## Sr2CaMg6 [P6/mmm]
ML-r2SCAN meta-GGA results
formation energy: -0.03 eV/atom